a-Sn-B-O (cation ratio Sn:B = 89:11) by ML-r2SCAN+rVV10 (remark: a learned potential made the glass) → mass density (ρ) 6.25 g cm⁻³
Ag-As amorphous alloy (13 at.% As, balance Ag) by ML-r2SCAN+rVV10 (remark: a learned potential made the glass) → mass density (ρ) 8.74 g cm⁻³
amorphous hafnium barium titanium oxide (Hf0.47Ba0.34Ti0.19O1.66) by ML-r2SCAN+rVV10 (remark: a learned potential made the glass) → mass density (ρ) 6.72 g cm⁻³
amorphous Co86Sr14 oxide by ML-r2SCAN+rVV10 (remark: a learned potential made the glass) → mass density (ρ) 5.39 g cm⁻³
amorphous 50.3TeO2·38TiO2·7.3Nb2O5·4.5Bi2O3 by ML-r2SCAN+rVV10 (remark: a learned potential made the glass) → mass density (ρ) 5.18 g cm⁻³
amorphous Ge5Se65Te30 by ML-r2SCAN+rVV10 (remark: a learned potential made the glass) → mass density (ρ) 4.78 g cm⁻³
amorphous Fe89Nb11 oxide by ML-r2SCAN+rVV10 (remark: a learned potential made the glass) → mass density (ρ) 5.12 g cm⁻³
a-Ge-S-Te-Sb (23 at.% S, 21 at.% Te and 8 at.% Sb, balance Ge) by ML-r2SCAN+rVV10 (remark: a learned potential made the glass) → mass density (ρ) 4.83 g cm⁻³